ML estimates for possibly hypothetical materials (not simulated directly):

ML-r2SCAN+rVV10 gives P63/mmc Pt2Si3(0001) on Fm-3m Al(111) (remark: this method failed a lab check) a W_sep of 2.4 J/m². ML-r2SCAN+rVV10 predicts that a KYS2 (0001) [R-3m]/Cu2CdSnTe4 (001) [I-42m] stack (remark: this method failed a lab check) has a W_sep of 0.4 J/m². ML-r2SCAN+rVV10 gives a RbCaF3 (110) [Pm-3m]/Bi4Si3O12 (110) [I-43d] stack (remark: this method failed a lab check) a W_sep of 0.9 J/m². ML-r2SCAN+rVV10 gives a LuIr2 (111) [Fd-3m]/ZrSi (001) [Cmcm] stack, lattice match 4 (remark: this method failed a lab check) a W_sep of 4.3 J/m². ML-r2SCAN+rVV10 predicts that a V (100) [Im-3m]/Ta2GaC (0001) [P63/mmc] stack (remark: this method failed a lab check) has a W_sep of 4.8 J/m². ML-r2SCAN+rVV10 predicts that a ZrRu (100) [Pm-3m]/SrHfO3 (001) [Pnma] stack (remark: this method failed a lab check) has a W_sep of 2.2 J/m². ML-r2SCAN+rVV10 gives a HfS3 (001) [P21/m]/InSe (0001) [R3m] stack (remark: this method failed a lab check) a W_sep of 0.2 J/m². ML-r2SCAN+rVV10 predicts that Fm-3m Cs2ZrCl6(111) on I4/mmm K2UO4(001) (remark: this method failed a lab check) has a W_sep of 0.3 J/m². ML-r2SCAN+rVV10 predicts that R-3m Bi(01-12) on Pm-3m CuAu3(111) (remark: this method failed a lab check) has a W_sep of 1.3 J/m². ML-r2SCAN+rVV10 predicts that Cmcm ScGe(111) on P63/mmc Ti3AlC2(0001) (remark: this method failed a lab check) has a W_sep of 3.4 J/m². ML-r2SCAN+rVV10 gives P63/mmc MoS2(0001) on R-3m NaYS2(0001) (remark: this method failed a lab check) a W_sep of 0.3 J/m². ML-r2SCAN+rVV10 gives a TlErS2 (0001) [R-3m]/BAs (110) [F-43m] stack (remark: this method failed a lab check) a W_sep of 0.2 J/m². ML-r2SCAN+rVV10 gives a BaSiO3 (001) [P212121]/Ga2O3 (01-12) [R-3c] stack (remark: this method failed a lab check) a W_sep of 1.2 J/m². ML-r2SCAN+rVV10 predicts that a TlInTe2 (110) [I4/mcm]/LuN (100) [Fm-3m] stack (remark: this method failed a lab check) has a W_sep of 0.4 J/m². ML-r2SCAN+rVV10 predicts that a NbN (100) [Fm-3m]/RbCaF3 (110) [Pm-3m] stack (remark: this method failed a lab check) has a W_sep of 0.9 J/m². ML-r2SCAN+rVV10 gives a Cs2PtC2 (11-20) [P-3m1]/CaHCl (001) [P4/nmm] stack (remark: this method failed a lab check) a W_sep of 0.2 J/m². ML-r2SCAN+rVV10 predicts that a MgI2 (01-11) [P-3m1]/NdOBr (001) [P4/nmm] stack (remark: this method failed a lab check) has a W_sep of 0.2 J/m². ML-r2SCAN+rVV10 gives a CdS (110) [F-43m]/CdSe (110) [F-43m] stack (remark: this method failed a lab check) a W_sep of 1.0 J/m². ML-r2SCAN+rVV10 predicts that a FeP2 (001) [Pnnm]/CaV2O4 (001) [Cmcm] stack (remark: this method failed a lab check) has a W_sep of 2.2 J/m². ML-r2SCAN+rVV10 predicts that a ThSe (100) [Fm-3m]/La2O2Se (102) [I4/mmm] stack (remark: this method failed a lab check) has a W_sep of 0.8 J/m². ML-r2SCAN+rVV10 gives a HfSe3 (001) [P21/m]/TiPtSn (110) [F-43m] stack (remark: this method failed a lab check) a W_sep of 1.2 J/m². ML-r2SCAN+rVV10 predicts that an InS (100) [Pnnm]/KZnF3 (100) [Pm-3m] stack, lattice match 2 (remark: this method failed a lab check) has a W_sep of 0.4 J/m². ML-r2SCAN+rVV10 predicts that a TiW (100) [Fd-3m] [bcc (100)]/KLaO2 (10-14) [R-3m] stack, lattice match 2 (remark: this method failed a lab check) has a W_sep of 1.4 J/m². ML-r2SCAN+rVV10 gives P63mc BeO(11-20) on Pnma SrSnO3(010) (remark: this method failed a lab check) a W_sep of 1.7 J/m². ML-r2SCAN+rVV10 gives a ZrTe3 (001) [P21/m]/GaN (100) [F-43m] stack (remark: this method failed a lab check) a W_sep of 1.3 J/m². ML-r2SCAN+rVV10 gives a CaO2 (001) [I4/mmm]/PdHg (101) [P4/mmm] stack (remark: this method failed a lab check) a W_sep of 0.8 J/m². ML-r2SCAN+rVV10 gives Fm-3m Ag(110) on R-3m KTbS2(10-14) (remark: this method failed a lab check) a W_sep of 0.8 J/m². ML-r2SCAN+rVV10 gives Fm-3m Cs2PtCl6(111) on P-3m1 La2O2S(0001) (remark: this method failed a lab check) a W_sep of 0.3 J/m². ML-r2SCAN+rVV10 gives a TaO2 (110) [P42/mnm]/ScNbO4 (110) [P2/c] stack, lattice match 4 (remark: this method failed a lab check) a W_sep of 1.7 J/m². ML-r2SCAN+rVV10 gives Pm-3m CsCl(110) on Fm-3m TaN(100) (remark: this method failed a lab check) a W_sep of 0.5 J/m². ML-r2SCAN+rVV10 predicts that a Ba3V2O8 (0001) [R-3m]/Zr3GeO8 (101) [I-42m] stack (remark: this method failed a lab check) has a W_sep of 1.5 J/m². ML-r2SCAN+rVV10 gives an Ag2SO4 (001) [Fddd]/MoTe2 (0001) [P63/mmc] stack (remark: this method failed a lab check) a W_sep of 0.5 J/m².